Machine-learning estimates, not calculations

The first-neighbour pair formed by the V_S defect and Na at a site normally held by Mo in bulk 2H-MoS2 was studied in ML-estimated HSE06 (remark: shallow levels aren't counted), where its -1/-2 thermodynamic level below the CBM equals 0.53 eV.